ML-r2SCAN gives Ca3CoAg (P-1) a bulk modulus of 29 GPa.

ML-r2SCAN predicts that SrNa<sub>3</sub>O<sub>4</sub> (Pm-3n, No. 223) has a bulk modulus of 62 GPa.

ML-r²SCAN+rVV10 predicts that BaSc<sub>2</sub>Se<sub>4</sub> (Imma, No. 74) has a bulk modulus of 55 GPa.

ML-LDA predicts that RhSb<sub>2</sub> (Pa-3, No. 205) has a bulk modulus of 125 GPa.

ML-r2SCAN gives CaY<sub>4</sub>Nb<sub>5</sub> (P4/mmm, No. 123) a bulk modulus of 59 GPa.

ML-r²SCAN+U+rVV10 gives LuCo16Ge15O48 (P1) a bulk modulus of 127 GPa.

ML-r2SCAN predicts that Y<sub>3</sub>PtAl<sub>3</sub> (C2/m, No. 12) has a bulk modulus of 79 GPa.

ML-r²SCAN+rVV10 predicts that Zr<sub>2</sub>Te<sub>5</sub> (C2/m, No. 12) has a bulk modulus of 27 GPa.

ML-r²SCAN+rVV10 gives PtTeO (P3m1) a bulk modulus of 69 GPa.

ML-r2SCAN predicts that Ti<sub>5</sub>V<sub>5</sub>Si<sub>6</sub> (Amm2, No. 38) has a bulk modulus of 165 GPa.

ML-r2SCAN gives Lu<sub>2</sub>PdC<sub>3</sub> (P4/nmm, No. 129) a bulk modulus of 158 GPa.

ML-r2SCAN predicts that Y<sub>3</sub>Rh<sub>6</sub>Ga<sub>5</sub> (Pmmn, No. 59) has a bulk modulus of 140 GPa.